| Crystal | Space group | Method | Intraband plasma frequency [eV] |
|---|---|---|---|
| Nb14AgGe | Cmmm | ML-r²SCAN | 4.3 |